compound	space group	functional	interband ε2 (1.5 eV)
Si4Cu5Ca	P-1	ML-r2SCAN	20.0
La12Zn9Cu6Pt2Rh	C2/m	ML-r2SCAN	24.5